Surrogate-model predictions

crystal & theory & work of separation W_sep [J/m²] \\
\hline
tetragonal BaSe3(101) covered by monoclinic Ba2Bi2O5(10-1) & ML-r²SCAN+rVV10 & 0.57 \\